Neural-network predictions for materials that may not exist

ML-HSE06 run on Br3LiSTi (space group P-31m) finished: estimated band gap = 1.67 eV
ML-HSE06 run on KTl2ScF6 (space group Fm-3m) finished: estimated band gap = 5.81 eV